Predictions of a model fitted to DFT for materials that may not exist (not simulated directly)

Compound & Symmetry & System & Theory & Remark & Result \\
\hline
AuZn$_3$ & I4/mmm & - & ML-DFT (r2SCAN) & - & K$_0$ 114 GPa \\
a-(ZrO$_2$)$_{0.851}$(Nb$_2$O$_5$)$_{0.149}$ & - & - & ML-r2SCAN with HSE06's shift & a learned potential made the glass; this method failed a lab check & estimated optical gap E$_{opt}$ from Tauc extrapolation 4.41 eV \\
Ir$_4$Ge & P4/mmm & - & ML-DFT (r2SCAN) & - & estimated E$_{gap}$ 0.00 eV \\
Rb$_2$Ni$_3$Te$_4$ & Fmmm & temperature: 300 & ML-DFT (r2SCAN) & - & directionally averaged lattice thermal conductivity κ$_l$ at room temperature for a monoisotopic composition (Peierls–Boltzmann equation, r2SCAN) 0.96 W/(m K) \\
YPt$_4$Ag & F$\bar{4}$3m & - & ML-DFT (r2SCAN) & - & ΔH$_f$ -0.75 eV atom⁻¹ \\
SrMgF$_4$(010) [Cmc2$_1$] with a SnO$_2$(100) [P4$_2$/mnm] overlayer & - & - & ML-r2SCAN+rVV10 with HSE06 band edges & - & valence band discontinuity ΔE$_v$ (positive if higher in SnO$_2$) 2.12 eV \\
Rh2Mn2Zn & I4/mmm & (110) surface & ML-RPBE & - & adsorption energy of atomic hydrogen at the GGA-RPBE level -0.43 eV \\
a-Sn$_8$Ge$_{15}$S$_{77}$ (at.%) & - & - & ML-r2SCAN+D3 & a learned potential made the glass & formation energy per atom (ΔE$_f$) -0.16 eV atom⁻¹ \\
GeNb$_3$Te$_6$ & Pnma & - & ML-vdW-DF3-opt2 & - & estimated E$_{gap}$ 0.00 eV \\
hafnium nickel tin (HfNiSn) & F$\bar{4}$3m & antimony-for-tin substitution (Sb$_{\mathrm{Sn}}$), in the growth that favours it most & ML-r2SCAN with HSE06 band edges & further charges may be stable & E$_{form}$ (E$_F$ at midgap) -0.47 eV \\
Al$_{0.6875}$Ga$_{0.3125}$As$_{0.4375}$P$_{0.1875}$Sb$_{0.375}$/AlP, coherently strained to (001)-oriented GaAs & - & - & ML-HSE06 + SOC & this method failed a lab check & conduction band discontinuity ΔE$_c$ (positive if higher in AlP) -0.51 eV \\
Ba$_8$SrAu$_6$ (01$\bar{1}$2) surface & R32 & - & ML-r2SCAN+rVV10 & - & surface energy γ 0.46 J/m² \\
Sr5PbB2N4 & I4/mmm & - & ML-r2SCAN+rVV10 & - & ΔH$_f$ -1.09 eV atom⁻¹ \\
Fe$_3$ScN (100) surface & Pm$\bar{3}$m & - & an ML model of the study of adsorption in HSE06+D4 (starting from r2SCAN's structures) & - & ΔE$_{ads}$(CO) at the HSE06-D4 level -3.01 eV \\
AlAs0.1875P0.8125/Si on InP(110) & - & - & ML-HSE06 + SOC & this method failed a lab check & conduction band discontinuity ΔE$_c$ (positive if higher in Si) -0.30 eV \\
Sr2TaO3N & Cmcm & - & ML-hybrid DFT (HSE06) & - & electronic part of the relative permittivity (ε$_{el}$) 4.81 \\